| Formula | Space group | Theory | Electron density of states mass [m_e] |
|---|---|---|---|
| orthorhombic Nd₃IrO₇ | No. 63 | ML-r2SCAN | 4.8 |
| MnInBiO4 | Imma | ML-r2SCAN+U | 0.49 |